At the ML-r2SCAN level, SrSe2P2 (space group I4/mmm) shows a resistivity ρ at 300 K of 44 micro-ohm cm. According to ML-r²SCAN+rVV10, Al(001) on SrHfO3(001) (orthorhombic perovskite structure) (remark: this method failed a lab check) has an interfacial work of separation of 1.4 J m⁻². At the ML-r²SCAN+rVV10 level, TlPb2BiCl8 (space group P2/m) shows an estimated electronic band gap of 2.9 eV. According to ML-r2SCAN, Ba3Rh7Pb2 (space group P-4m2) has an unscreened plasma frequency of 2.4 eV. At the ML-HSE06 level, Mo3Te3Br (space group R-3) shows an estimated electronic band gap of 0.0 eV. At the ML-r2SCAN level, crystalline Ir3Ru on amorphous ZrO2 (remark: a learned potential made the glass; this method failed a lab check) shows an effective work function of 4.9 eV. At the ML-r2SCAN level, KZn4Sb3O12 (space group R3) (T/K = 300) shows an isotopically pure lattice thermal conductivity of 5 W/m-K. At the ML-r2SCAN level, the Fe3Rh2Ir3 (112) surface (space group P4/mmm) shows a work function φ of 4.9 eV. At the ML-r²SCAN+rVV10 level, a-Si–Ba–Mg–O–N (26.2 at.% Si, 12.9 at.% Ba, 3.9 at.% Mg, 32.5 at.% O and 24.5 at.% N) (remark: a learned potential made the glass) shows a Young's modulus of 83 GPa. At the ML-r2SCAN level, the (011) face of SrTiO2(TeO3) (space group P2_1/c) shows an ionization potential (IP) of 6.1 eV. At the ML-r2SCAN level, In4Si4Ni3Mo9W3 (space group P-4m2) shows an unscreened plasma frequency of 2.3 eV. According to ML-r2SCAN, V2ZnSi3 (space group C2) has an unscreened plasma frequency of 2.5 eV.